Predictions of a model fitted to DFT for known or invented materials

[ML-r2SCAN+rVV10] PdSi(011) [Pnma]/BaZrO₃(110) [Pm-3m] interface (remark: this method failed a lab check): ideal work of separation = 1.55 J/m^2